Neural-network predictions for real and hypothetical materials (not simulated directly)

Within ML-DFT-r2SCAN, NbPuCsO<sub>6</sub> in Imma, orthorhombic is found to have an optical dielectric constant calculated with r2SCAN of 5.56.
BaLu2Sn2O8 in P21 was studied in ML-DFT-HSE06, where its electronic dielectric constant equals 3.68.
Within ML-r²SCAN and r²SCAN+rVV10, ZnY<sub>6</sub>Ge<sub>2</sub>S<sub>14</sub> in P3, trigonal is found to have an electronic dielectric constant of 6.79.
Within ML-DFT-r2SCAN, Ca<sub>2</sub>Ta<sub>2</sub>O<sub>7</sub> (calcium pyrotantalate) in C2/m, monoclinic is found to have an electronic dielectric constant of 3.24.
Ta<sub>2</sub>Sr<sub>4</sub>O<sub>9</sub> in Cm, monoclinic was studied in ML-HSE06, on the structure from r²SCAN, where its electronic contribution to the relative permittivity at the HSE06 level equals 3.53.
Within ML-DFT-HSE06, Al7S10 in R32 is found to have an electronic dielectric constant of 4.35.
InBO<sub>2</sub> in P4<sub>1</sub>, tetragonal was studied in ML-DFT-r2SCAN, where its optical dielectric constant calculated with r2SCAN equals 4.79.
C<sub>6</sub>H<sub>10</sub>O<sub>5</sub> in C2, monoclinic was studied in ML-DFT-HSE06, where its electronic dielectric constant equals 2.38.
Ca3Lu2O6 in I4/mmm was studied in ML-DFT-HSE06, where its electronic dielectric constant equals 3.46.
Within ML-DFT-HSE06, Sr2GeF8 in C2/m is found to have an electronic dielectric constant of 2.04.
Ca<sub>2</sub>SrGeS<sub>4</sub> in Cm, monoclinic was studied in ML-r²SCAN+rVV10 and HSE06, where its electronic dielectric constant equals 5.79.
AlYGeO<sub>5</sub> in C2/c, monoclinic was studied in ML-DFT-r2SCAN, where its optical dielectric constant calculated with r2SCAN equals 3.51.